Estimates from a network trained on simulations (not calculations).

Calculations on P63mc AlN(0001)A on P4/nmm LaOF(101) with ML-r2SCAN+rVV10 with HSE06 band edges yield a VBM of AlN relative to LaOF of 0.68 eV.